UY3O6I3 (space group P63/m), temperature: 300 K by ML-DFT (r2SCAN) → four-phonon scattering as a percentage of all scattering of heat-carrying phonons 8.5
Mo6BiIn2LaO16 (space group P1), temperature: 300 K by ML-DFT (r2SCAN) → four-phonon scattering as a percentage of all scattering of heat-carrying phonons 11.4
CdLiKS2 (space group P3m1), temperature: 300 K by ML-r2SCAN+rVV10 → four-phonon scattering as a percentage of all scattering of heat-carrying phonons 13.8
K2Mn3H4P4S12 (space group R-3m), temperature: 300 K by ML-r2SCAN+U → four-phonon scattering as a percentage of all scattering of heat-carrying phonons 18.0
Si5As2 (space group C2/m), temperature: 300 K by ML-r2SCAN+rVV10 → four-phonon scattering as a percentage of all scattering of heat-carrying phonons 6.6
Eu2CdS2O7 (space group P-421m), at 300 K by ML-DFT (r2SCAN) → four-phonon scattering as a percentage of all scattering of heat-carrying phonons 15.6
ordered Ba0.5Ca0.5Te (space group P4/mmm), temperature: 300 K by ML-r2SCAN+rVV10 → four-phonon scattering as a percentage of all scattering of heat-carrying phonons 14.8
MnSbF7 (space group P-1), temperature: 300 K by ML-DFT (r2SCAN) → four-phonon scattering as a percentage of all scattering of heat-carrying phonons 25.2
TlPa3Cs2Te6S3 (space group Pm), temperature: 300 K by ML-r2SCAN+rVV10 → four-phonon scattering as a percentage of all scattering of heat-carrying phonons 17.5
V2MnAgO7 (space group C2), temperature: 300 K by ML-r2SCAN+U → four-phonon scattering as a percentage of all scattering of heat-carrying phonons 25.7
YLa7Na5B7O25 (space group P-1), temperature: 300 K by ML-DFT (r2SCAN) → four-phonon scattering as a percentage of all scattering of heat-carrying phonons 12.9
Ca4AsPS (space group I4mm), at 300 K by ML-DFT (r2SCAN) → four-phonon scattering as a percentage of all scattering of heat-carrying phonons 22.2